Estimated by a model fitted to DFT

Task: estimate the ML-r2SCAN+rVV10 result for iron platinum (101)/titanium nitride (100).
Answer: work of interfacial separation 2.01 J/m²

Q: What does ML-r2SCAN+rVV10 give for lanthanum monoselenide (100)/Ta4N5(001)?
A: The work of interfacial separation is 1.38 J/m².

Q: What does ML-r2SCAN+rVV10 give for strontium metaniobate (010)/sodium oxide (110)?
A: The work of interfacial separation is 1.39 J/m².

Q: What does ML-r2SCAN+rVV10 give for Nb2AlC(0001)/palladium monogermanide (101)?
A: The work of interfacial separation is 3.94 J/m².

Task: estimate the ML-r2SCAN+rVV10 result for Ru4Si3(001)/Cu2SiSe3(010) (remark: this method failed a lab check: work of separation).
Answer: work of interfacial separation 2.36 J/m²

Q: What does ML-r2SCAN+rVV10 give for yttrium dihydride (111)/Na2PtO2(010) (remark: this method failed a lab check: work of separation)?
A: The work of interfacial separation is 1.07 J/m².

Q: What does ML-r2SCAN+rVV10 give for LaGa2(10-11)/YbHg(110)?
A: The work of interfacial separation is 1.88 J/m².

Q: What does ML-r2SCAN+rVV10 give for Ag2BaGeS4(001)/potassium tetrachloroplatinate (001)?
A: The work of interfacial separation is 0.38 J/m².

Task: estimate the ML-r2SCAN+rVV10 result for barium aluminate (0001)/bismuth telluride (0001).
Answer: work of interfacial separation 0.37 J/m²

Q: What does ML-r2SCAN+rVV10 give for Ca2ZnN2(001)/AgLaOS(001)?
A: The work of interfacial separation is 1.36 J/m².

Q: What does ML-r2SCAN+rVV10 give for niobium arsenide (101)/palladium monosilicide (111)?
A: The work of interfacial separation is 2.92 J/m².

Task: estimate the ML-r2SCAN+rVV10 result for silver(111)/indium(I) bromide (010) (remark: this method failed a lab check: work of separation).
Answer: work of interfacial separation 0.68 J/m²

Q: What does ML-r2SCAN+rVV10 give for ruthenium(10-10)/rhombohedral alumina(11-23) (remark: this method failed a lab check: work of separation)?
A: The work of interfacial separation is 1.83 J/m².

Task: estimate the ML-r2SCAN+rVV10 result for Fm-3m Au(110) on Fm-3m CoO(100) (remark: this method failed a lab check: work of separation).
Answer: work of interfacial separation 1.28 J/m²

Q: What does ML-r2SCAN+rVV10 give for tellurium trioxide (01-12)/zinc silicon nitride (010)?
A: The work of interfacial separation is 3.19 J/m².

Q: What does ML-r2SCAN+rVV10 give for indium(101) in contact with osmium dioxide (110) (remark: this method has passed no lab check, and failed one on pairs that react)?
A: The work of separation (WoS) is 1.74 J/m².

Q: What does ML-r2SCAN+rVV10 give for Mo3B2(110)/scandium diboride (10-11)?
A: The work of interfacial separation is 5.48 J/m².

Q: What does ML-r2SCAN+rVV10 give for nickel nitride (0001)/palladium ditelluride (0001)?
A: The work of interfacial separation is 2.37 J/m².

Q: What does ML-r2SCAN+rVV10 give for P63/mmc Dy(10-10) on C2/m Al2O3(100) (remark: this method failed a lab check: work of separation)?
A: The work of interfacial separation is 1.26 J/m².

Task: estimate the ML-r2SCAN+rVV10 result for lead(100)/zirconium monosilicide (001).
Answer: work of interfacial separation 1.5 J/m²

Q: What does ML-r2SCAN+rVV10 give for δ-NbN(100)/diiron boride (001)?
A: The work of interfacial separation is 2.92 J/m².

Task: estimate the ML-r2SCAN+rVV10 result for P6/mmm MgB2(0001) on Pm-3m NiAl(111).
Answer: work of interfacial separation 4.08 J/m²

Task: estimate the ML-r2SCAN+rVV10 result for Pt3Ge(112)/potassium zinc fluoride (110) (remark: this method failed a lab check: work of separation).
Answer: work of interfacial separation 0.59 J/m²

Q: What does ML-r2SCAN+rVV10 give for calcium chromate (100)/copper zinc silicon sulfide (010)?
A: The work of interfacial separation is 0.7 J/m².

Q: What does ML-r2SCAN+rVV10 give for Pm-3m CoGa(111) on P63/mmc AuSn(10-10)?
A: The work of interfacial separation is 2.65 J/m².

Q: What does ML-r2SCAN+rVV10 give for copper(001) in contact with Ca-ended calcium zirconate (010) (remark: this method failed a lab check: a work of adhesion's change between two substrates)?
A: The work of separation (WoS) is 1.11 J/m².

Q: What does ML-r2SCAN+rVV10 give for C2/c BiVO4(11-1) on Pmc21 AlGaN2(010) [wurtzite (10-10)]?
A: The work of interfacial separation is 1.12 J/m².

Task: estimate the ML-r2SCAN+rVV10 result for Fm-3m NbN(100) on Fd-3m LiGa(110).
Answer: work of interfacial separation 1.55 J/m²

Task: estimate the ML-r2SCAN+rVV10 result for AlInAs2(100) [zincblende (110)]/silver sulfate (011).
Answer: work of interfacial separation 1.58 J/m²

Q: What does ML-r2SCAN+rVV10 give for lithium(110) in contact with niobium nitride (001) (remark: this method has passed no lab check, and failed one on pairs that react)?
A: The work of separation (WoS) is 1.68 J/m².

Q: What does ML-r2SCAN+rVV10 give for TiTc(110)/palladium silicide (11-21)?
A: The work of interfacial separation is 4.1 J/m².

Q: What does ML-r2SCAN+rVV10 give for lanthanum monotelluride (100)/Ag3Sn(100)?
A: The work of interfacial separation is 1.14 J/m².